* CaCdS2 (Pmc21): ML-r2SCAN meta-GGA incompressibility 49.1 GPa
* zirconium tin germanide (ZrSnGe) (I4₁/amd, #141): ML-r2SCAN meta-GGA incompressibility 102 GPa
* Co₁₈GeP₆Si₂ (I4/mmm, #139): ML-r2SCAN+rVV10 incompressibility 230 GPa
* Sr₇Al₈Co intermetallic (Cmcm, #63): ML-r2SCAN+rVV10 incompressibility 36.0 GPa